Estimates for ideal, clean interfaces

compound; functional; remark; result
trigonal Ag2F(01-11)/L12 ThRh3(110); ML-predicted r2SCAN+rVV10; -; interface separation energy 2.36 J m-2
hexagonal AlN(11-20)/cubic HfO2(110); ML-predicted r2SCAN+rVV10; -; interface separation energy 2 J m-2
cubic HoTe(100)/TaN(10-10) [P-6m2]; ML-predicted r2SCAN+rVV10; -; interface separation energy 1.54 J m-2
K(110)/O-ended PtCoO2(0001); ML-predicted r2SCAN+rVV10; this method has passed no lab check, and failed one on pairs that react; work of interfacial separation per unit area 2.74 J m-2
cubic GeTe(110)/cubic PtP2(100); ML-predicted r2SCAN+rVV10; -; interface separation energy 0.93 J m-2
tetragonal Ta2Se(001)/trigonal SrZn2P2(0001); ML-predicted r2SCAN+rVV10; this method failed a lab check: work of separation; interface separation energy 0.56 J m-2
orthorhombic IrSi(010)/orthorhombic NbB(010); ML-predicted r2SCAN+rVV10; -; interface separation energy 4.27 J m-2
orthorhombic Si2CN4(100)/cubic Ca3SnO(110); ML-predicted r2SCAN+rVV10; -; interface separation energy 1.52 J m-2
cubic LaSn3(110)/cubic SrTiO3(110); ML-predicted r2SCAN+rVV10; this method failed a lab check: work of separation; interface separation energy 1.21 J m-2
tetragonal Cu2HgSiTe4(001)/cubic BaO(100); ML-predicted r2SCAN+rVV10; -; interface separation energy 0.63 J m-2
Re(0001)/PtSi(111); ML-predicted r2SCAN+rVV10; this method has passed no lab check, and failed one on pairs that react; work of interfacial separation per unit area 3.51 J m-2
tetragonal SnO2(100)/cubic BaS(100); ML-predicted r2SCAN+rVV10; -; interface separation energy 0.72 J m-2
fcc Cu(110)/α-Cr2O3(01-12); ML-predicted r2SCAN+rVV10; this method failed a lab check: work of separation; interface separation energy 1.66 J m-2
orthorhombic BaCl2(001)/monoclinic Te2O5(100); ML-predicted r2SCAN+rVV10; -; interface separation energy 0.74 J m-2
B2 TiRe(100)/cubic InAs(100); ML-predicted r2SCAN+rVV10; this method failed a lab check: work of separation; interface separation energy 3.35 J m-2
hexagonal Mg(10-10)/orthorhombic Ag2BaSnSe4(010); ML-predicted r2SCAN+rVV10; this method failed a lab check: work of separation; interface separation energy 1.19 J m-2